Output of a DFT surrogate for known or invented materials:

| Compound | Symmetry | Case | Functional | Remark | Result |
|---|---|---|---|---|---|
| RbAlO2 | R-3m | - | ML-r2SCAN+rVV10 | - | predicted band-gap energy 4.22 eV |
| LiAlSnS4 | I-4 | - | ML-DFT (r2SCAN) | - | r2SCAN-calculated ε_inf 4.62 |
| amorphous B63Mg37 oxynitride with 31% N | - | - | ML-r2SCAN+rVV10 | a learned potential made the glass | tensile modulus 90 GPa |
| amorphous Al2O3 covered by crystalline TaWN2 | - | - | ML-DFT (r2SCAN) | a learned potential made the glass; this method failed a lab check | effective gate work function φm,eff 4.83 eV |
| amorphous ZrO2 covered by crystalline TiHfN2 | - | - | ML-DFT (r2SCAN) | a learned potential made the glass | unrelaxed work of adhesion 2.57 J/m² |
| Ta2B/Ge (110) | - | - | ML-r2SCAN with HSE06 band edges | this method failed a lab check | Schottky barrier Φn 0.47 eV |
| glassy 25Ta2O5–45WO3–30GeO2 (mol%) | - | - | ML-r2SCAN with HSE06's shift | a learned potential made the glass; this method failed a lab check | predicted Tauc gap 4.27 eV |
| monolayer HfS2 on Zr(0001) | - | - | ML-r2SCAN+rVV10 with HSE06 band edges | this method failed a lab check | Schottky barrier Φn 0.45 eV |
| amorphous Al46Ni43Hf11 oxide | - | - | ML-DFT (r2SCAN) | a learned potential made the glass | static relative permittivity 11.4 |
| glassy 48WO3–37TeO2–15PbO (mol%) | - | - | ML-r2SCAN+rVV10 | a learned potential made the glass | formation energy -1.82 eV/atom |
| AgPIn2 | I-42d | In_P + P_In antisite pair, charge: 0 | ML-r2SCAN+rVV10 | - | ΔE for site exchange of a nearby atom pair 1.48 eV |
| K7BaLi7Zr7Sn2Te24 | P21/m | - | ML-r2SCAN+rVV10 | - | valence-band hole effective mass 0.87 m_e |
| amorphous Ba0.9Al0.1O1.05/GaAs gate stack | - | - | ML-r2SCAN with hybrid band edges | a learned potential made the glass; this method failed a lab check | conduction-edge offset (barrier for electrons) 1.19 eV |
| PdCuAu3 | Cm | - | ML-DFT (r2SCAN) | - | modulus of rigidity 35.6 GPa |
| Fe5Co5Ge4 | Cm | (1 0 0) facet | ML-DFT (r2SCAN) | - | work function Φ 4.41 eV |
| Nd2Re3Si5 | P4/mnc | (1 0 3) facet | ML-DFT (PBEsol) | - | work function Φ 3.92 eV |